Estimates, from a fitted model

Columns: ML-estimated thermal conductivity [W/mK]; ML-estimated α_L [10⁻⁶/K]; ML-estimated atomic volume [Å³/atom]
Yb₂Co₁₂As₇ is 2.14, 13.8, 13.39
Ga3KO5 is 4.96, 10.5, 13.42
cubic Pr₀.₀₁Gd₁.₉₉Hf₂O₇ (Fd3̄m) is 1.75, 8.2, 13.37
SrLiF₃ is 3.51, 26.3, 11.68
cubic Sr₀.₉₅Ba₀.₀₅O (Fm3̄m) is 4.85, 13.7, 17.35
CdEuZr2O6 is 2.64, 7.5, 13.32
P63/mmc YGa3 is 37.9, 17.6, 19.27
Ca₂Mg₅Ge₈O₂₂F₂ is 2.89, 7.4, 11.90
Ta₃Se₄Br is 1.99, 12.8, 22.0
Nb₂HgO₆ is 2.08, 7.1, 12.49
MnYbSeO is 2.49, 12.9, 18.40
InCdAsTe is 3.56, 5.7, 30.6
CuFMgTbS₃ is 1.43, 12.8, 18.08
Al0.9Ga0.1P is 24.5, 3.9, 20.4
Dy₂HfO₅ is 4.26, 7.5, 14.21
TbYO₃ is 3.12, 8.7, 14.36